A fitted model's guesses (not first-principles results).

Compound & Symmetry & Functional & G [GPa] \\
\hline
Cd$_{2}$Sn$_{2}$Sb$_{3}$As & C2, no. 5 & ML-r2SCAN+rVV10 & 20.6 \\
Ti$_{3}$WSiB$_{7}$ & Cmcm, no. 63 & ML-r²SCAN & 221 \\
SnNb3O8 & Pmmm & ML-r²SCAN & 79 \\
Ga$_{15}$Ir$_{6}$Rh$_{19}$ & R$\bar{3}$m, no. 166 & ML-r²SCAN & 91 \\